These calculated values have been blurred a little, so none is exact

With approximate hybrid DFT (HSE06), we obtain for the (B$_\text{Si}$–V$_\text{C}$) defect complex in 4H-SiC (space group P6$_{3}$mc) an E$_{bind}$ (B$_\text{Si}$ (q = -1) + V$_\text{C}$ (q = +1) ⇌ (B$_\text{Si}$-V$_\text{C}$) (q = 0), positive means attraction) of 2.24 eV.
Calculations on C on N's site next to Ge on Ga's site in wurtzite GaN (space group P63mc) with approximate hybrid DFT (HSE06) yield an E$_{bind}$ (Fermi energy at mid-gap, positive means attraction) of 1.22 eV.
Calculations on the (Sn$_\text{Hf}$–O$_\text{i}$) defect complex in monoclinic HfO$_{2}$ with approximate hybrid DFT (HSE06) (remark: the host may rearrange around Sn_Hf–O_i(-4)) yield an E$_{bind}$ (Sn$_\text{Hf}$ (q = -2) + O$_\text{i}$ (q = -2) ⇌ (Sn$_\text{Hf}$-O$_\text{i}$) (q = -4), positive means attraction) of -0.17 eV.
With approximate hybrid DFT (HSE06), we obtain for the (Ga$_\text{Zr}$–Nb$_\text{Zr}$) defect complex in monoclinic ZrO$_{2}$ (space group P2$_{1}$/c) an E$_{bind}$ (neutral defects, positive means attraction) of 3.43 eV.